Ta2CuCoRh2Zn2 (P-4m2) by ML-r²SCAN -> interband part of Im ε(ω) at a photon energy of 3 eV 21
ordered Ga0.5Al0.5Sb (P-4m2, No. 115), Mg_Ga defect by ML-r²SCAN+rVV10 with HSE06 band edges (remark: further charges may be stable) -> charge-state transition level (0/-1) under the CBM 1.1 eV